1. triclinic SnYSbO6 (space group P1): ML-DFT-r2SCAN predicted bandgap 3.17 eV
2. amorphous Ge21Sb4S58Te17: ML-r²SCAN+rVV10 (remark: a learned potential made the glass) density 3.40 g cm⁻³
3. tetragonal Ge2MnHgS4 (space group I-42m): ML-r²SCAN+rVV10 (remark: without LO-TO splitting) highest phonon wavenumber at q = 0 (without LO–TO splitting) 338 1/cm
4. orthorhombic Ag2KRbCl4 (space group I222): ML-DFT-HSE06 predicted bandgap 2.92 eV